# Predictions of a model fitted to DFT for known or invented materials

ML-r2SCAN+rVV10 run on C8H14O12Ca in P-1 finished: bulk modulus = 29 GPa
an ML model of the study of adsorption in HSE06+D4 (starting from r2SCAN's structures) run on BaCeO3 in R3m, (0001) surface finished: adsorption energy of H by HSE06+D4 = -0.6 eV
ML-LAK run on Lu2Fe3CoSi4 in C222 finished: estimated band gap = 0.0 eV
ML-r2SCAN run on (0001)-oriented InPb2 surface in P-3m1 finished: surface energy = 0.3 J/m²